# Properties predicted by machine learning for possibly hypothetical materials (not simulated directly)

Q: What does ML-r²SCAN+rVV10 with HSE06 band edges give for a NbFeSb(110)/MoO₃(100) junction?
A: The Ev(NbFeSb) - Ev(MoO₃) is 2.37 eV.

Task: estimate the ML-r²SCAN+rVV10 with HSE06 band edges result for a tetragonal BaTiO₃(110)/Ba₂ZnN₂(110) junction.
Answer: Ev(BaTiO₃) - Ev(Ba₂ZnN₂) -2.63 eV

Q: What does ML-r²SCAN+rVV10 with HSE06 band edges give for P63/mmc MoTe2(0001) on Pnma ThS2(001), fit 2?
A: The Ev(MoTe₂) - Ev(ThS₂) is -0.06 eV.

Q: What does ML-r²SCAN+rVV10 with HSE06 band edges give for a BaPbO₃(110)/cubic GaN(110) junction?
A: The Ev(BaPbO₃) - Ev(GaN) is -0.41 eV.

Task: estimate the ML-r²SCAN+rVV10 with HSE06 band edges result for a ZnO(0001)A/CsCuO(100) junction, coincidence cell 3.
Answer: Ev(ZnO) - Ev(CsCuO) -1.55 eV

Q: What does ML-r²SCAN+rVV10 with HSE06 band edges give for a PrSF(001)/PbBr₂(001) junction (remark: 4f levels left out)?
A: The Ev(PrSF) - Ev(PbBr₂) is 0.41 eV.

Q: What does ML-r²SCAN+rVV10 with HSE06 band edges give for a CdCN₂(01-12)/PbS(100) junction?
A: The Ev(CdCN₂) - Ev(PbS) is -1.13 eV.

Q: What does ML-r²SCAN+rVV10 with HSE06 band edges give for a ferroelectric orthorhombic ZrO₂(110)/Ba₃P₂O₈(0001) junction?
A: The Ev(ZrO₂) - Ev(Ba₃P₂O₈) is 0.65 eV.